Estimated by a model fitted to DFT

| Compound | Functional | Work of separation [J/m²] |
|---|---|---|
| P63/mmc BaNiO3(10-10) on P-31m SrSb2O6(11-20) | surrogate r2SCAN+rVV10 | 0.7 |
| trigonal Ge2Sb2Te5(0001) on a hexagonal CdS(0001)B substrate | surrogate r2SCAN+rVV10 | 0.4 |